{"formula": "Ge/ZnS0.125Se0.8125Te0.0625 heterojunction on Ge(001)", "xc": "ML-HSE06 with spin–orbit coupling", "remark": "this method failed a lab check", "CBO (ZnS0.125Se0.8125Te0.0625 − Ge) [eV]": 0.08}
{"formula": "ZnSeTe (Te fraction 0.125)/Al0.375Ga0.625As0.9375Sb0.0625 heterojunction on InP(001)", "xc": "ML-HSE06 with spin–orbit coupling", "remark": "this method failed a lab check", "VBO (ZnSe0.875Te0.125 − Al0.375Ga0.625As0.9375Sb0.0625) [eV]": -0.63}